Values estimated by a neural network for known or invented materials (not calculations)

amorphous In24As18P12Se46 / ML-r²SCAN+rVV10 (remark: a learned potential made the glass) / volumetric mass density 4.94 g/cm³
amorphous Mg70Zr20B10 oxide / ML-r²SCAN+rVV10 (remark: a learned potential made the glass) / volumetric mass density 3.60 g/cm³